Q: What does ML-HSE06 with spin-orbit coupling give for Bi4P2S3 (space group C2/m, No. 12)?
A: The predicted VBM–CBM gap is 0.1 eV.

Q: What does ML-r2SCAN+rVV10 give for ordered SnSe0.25S0.75 (space group R3, No. 146)?
A: The hole effective mass is 0.7 m₀.

Task: estimate the ML-r2SCAN with HSE06 band edges result for V_Na in NaRhP2O7 (space group P2_1, No. 4) (remark: further charges may be stable).
Answer: transition level ε(+/0) measured from the VBM 0.2 eV

Task: estimate the ML-r2SCAN with HSE06 band edges result for the Mo3Os–4H-SiC(000-1) interface (remark: this method failed a lab check).
Answer: ΦBn 1.2 eV

Q: What does ML-r2SCAN meta-GGA give for the (100) surface of BiRh2Te3 (space group P21/m)?
A: The work function Φ is 4.7 eV.

Q: What does ML-r2SCAN+rVV10 give for a-Sn29.6Zn5.6O64.8 (remark: a learned potential made the glass)?
A: The density is 6.5 g cm⁻³.

Task: estimate the ML-r2SCAN with HSE06 band edges result for interstitial H in SrZnF4 (space group I41/a) (in the growth that favours it most) (remark: further charges may be stable).
Answer: defect formation energy E^f for a mid-gap Fermi level 0.7 eV

Task: estimate the ML-r2SCAN+rVV10 result for the Ca2N–ML SnS interface.
Answer: Wad (unrelaxed) 2.3 J m⁻²

Task: estimate the ML-HSE06 + SOC result for AlGaSb (Al fraction 0.4375)/In0.9375Al0.0625As0.8125P0.1875 on a (001) AlSb substrate (remark: this method failed a lab check).
Answer: conduction band offset Ec(second layer) − Ec(first layer) -1.1 eV

Task: estimate the ML-r2SCAN meta-GGA result for the ZrIr2–AlGaAs2(110) interface.
Answer: interfacial energy σ 0.8 J m⁻²

Q: What does ML-r2SCAN, quasi-harmonic to first order give for EuHgPb (space group P6_3mc, No. 186)?
A: The average linear CTE at 300 K (r2SCAN) is 19 10⁻⁶/K.

Q: What does ML-r2SCAN+rVV10 with HSE06 band edges give for AlN(10-10) [P6_3mc] contacted by Hf(10-11) [P6_3/mmc] (remark: this method failed a lab check)?
A: The ΦBn is 2.4 eV.

Q: What does ML-r2SCAN meta-GGA give for FeSi6Ni22Ge8 (space group Immm)?
A: The bulk modulus B0 is 186 GPa.

Task: estimate the ML-r2SCAN meta-GGA result for BaSn3TeS3 (space group Pm-3m).
Answer: shear modulus G 25 GPa

Q: What does ML-r2SCAN meta-GGA give for BaYAgMn (space group F-43m, No. 216)?
A: The shear modulus G is 16 GPa.

Q: What does ML-r2SCAN+rVV10 with HSE06 band edges give for monolayer BiOI on Ir(111) (remark: this method failed a lab check)?
A: The ΦBn is -0.3 eV.

Task: estimate the ML-r2SCAN+rVV10 result for a-Si–Ba–O–N (35 at.% Si, 5.2 at.% Ba, 28.7 at.% O and 31.1 at.% N) (remark: a learned potential made the glass).
Answer: formation energy per atom -2.0 eV/atom

Q: What does ML-r2SCAN+rVV10 give for a-GeTeSe (atomic ratio Ge:Te:Se = 38:17:45) (remark: a learned potential made the glass)?
A: The density is 4.7 g cm⁻³.

Task: estimate the ML-r2SCAN meta-GGA result for the (0 0 1) surface plane of InSeCl (space group P2_1/c, No. 14).
Answer: ionization potential (IP) 7.1 eV

Q: What does ML-r2SCAN meta-GGA give for Na4Pt4Al5 (space group I4/mmm)?
A: The bare plasma frequency ωpl is 4.3 eV.

Task: estimate the ML-r2SCAN+rVV10 with HSE06 band edges result for the ZrN(100)–ML arsenene interface (remark: this method failed a lab check).
Answer: ΦBn 0.3 eV

Task: estimate the ML-r2SCAN+rVV10 result for the Pb(110)–ML MoSi2N4 interface.
Answer: Wad (unrelaxed) 0.3 J m⁻²

Task: estimate the ML-HSE06 on a learned potential's paths result for Si migration by the interstitial mechanism in Si9As4Ru7 (space group I222) (path: the easiest).
Answer: E_mig 1.0 eV

Task: estimate the ML-r2SCAN meta-GGA result for Sr3Ag3Ga (space group C2/m, No. 12).
Answer: E_form -0.3 eV/atom